Compound, Functional, Remark, Result
In0.0625Al0.9375As0.625P0.375–GaAs heterointerface on a (001) GaAs substrate, ML-HSE06 + SOC, this method failed a lab check, valence-band offset (In0.0625Al0.9375As0.625P0.375 minus GaAs) -0.67 eV
GaAs0.5Sb0.5/GaAs0.6875Sb0.3125 on GaAs(001), ML-HSE06 + SOC, this method failed a lab check, valence-band offset (GaAs0.5Sb0.5 minus GaAs0.6875Sb0.3125) 0.16 eV
Cd0.125Mg0.875Te/MgTe on MgTe(001), ML-HSE06 + SOC, this method failed a lab check, valence-band offset (Cd0.125Mg0.875Te minus MgTe) 0.10 eV
Ge/Cd0.0625Mg0.9375S0.4375Se0.5625 on GaAs(110), ML-HSE06 + SOC, this method failed a lab check, valence-band offset (Ge minus Cd0.0625Mg0.9375S0.4375Se0.5625) 2.40 eV
ZnS1−xTex (x = 0.5625)–AlAs1−xPx (x = 0.75) heterointerface on a (110) GaAs substrate, ML-HSE06 + SOC, this method failed a lab check, valence-band offset (ZnS0.4375Te0.5625 minus AlAs0.25P0.75) 0.39 eV
Hg0.1875Zn0.8125S0.8125Te0.1875–AlxGa1−xAs (x = 0.25) heterointerface on a (110) Ge substrate, ML-HSE06 + SOC, this method failed a lab check, valence-band offset (Hg0.1875Zn0.8125S0.8125Te0.1875 minus Al0.25Ga0.75As) -0.67 eV
InP–InAs0.3125P0.4375Sb0.25 heterointerface on a (001) InP substrate, ML-HSE06 + SOC, this method failed a lab check, valence-band offset (InP minus InAs0.3125P0.4375Sb0.25) -0.74 eV
GaP1−xSbx (x = 0.625)–Ge heterointerface on a (001) Si0.25Ge0.75 substrate, ML-HSE06 + SOC, this method failed a lab check, valence-band offset (GaP0.375Sb0.625 minus Ge) 0.05 eV
InP–AlxGa1−xAs (x = 0.5) heterointerface on a (001) AlAs0.75Sb0.25 substrate, ML-HSE06 + SOC, this method failed a lab check, valence-band offset (InP minus Al0.5Ga0.5As) -0.20 eV
AlSb–CdSe1−xTex (x = 0.125) heterointerface on a (001) GaAs0.0625Sb0.9375 substrate, ML-HSE06 + SOC, this method failed a lab check, valence-band offset (AlSb minus CdSe0.875Te0.125) 0.98 eV
In0.1875Ga0.8125As0.625Sb0.375–In0.1875Al0.8125As0.75Sb0.25 heterointerface on a (001) In0.5Al0.5As substrate, ML-HSE06 + SOC, this method failed a lab check, valence-band offset (In0.1875Ga0.8125As0.625Sb0.375 minus In0.1875Al0.8125As0.75Sb0.25) 0.52 eV
InAs1−xPx (x = 0.875)–AlxGa1−xSb (x = 0.5) heterointerface on a (001) InP substrate, ML-HSE06 + SOC, this method failed a lab check, valence-band offset (InAs0.125P0.875 minus Al0.5Ga0.5Sb) -1.01 eV
Mg0.3125Zn0.6875O/In0.1875Ga0.8125N on GaN(0001), ML-HSE06 + SOC, this method failed a lab check, valence-band offset (Mg0.3125Zn0.6875O minus In0.1875Ga0.8125N) -0.39 eV
InxAl1−xP (x = 0.6875)–In0.6875Ga0.3125As0.4375P0.5625 heterointerface on a (001) InP substrate, ML-HSE06 + SOC, this method failed a lab check, valence-band offset (In0.6875Al0.3125P minus In0.6875Ga0.3125As0.4375P0.5625) -0.29 eV
In0.0625Al0.4375Ga0.5As–InxAl1−xAs (x = 0.375) heterointerface on a (001) GaAs substrate, ML-HSE06 + SOC, this method failed a lab check, valence-band offset (In0.0625Al0.4375Ga0.5As minus In0.375Al0.625As) -0.02 eV
CdS1−xTex (x = 0.75)–MgS1−xTex (x = 0.875) heterointerface on a (001) In0.375Al0.625Sb substrate, ML-HSE06 + SOC, this method failed a lab check, valence-band offset (CdS0.25Te0.75 minus MgS0.125Te0.875) 0.54 eV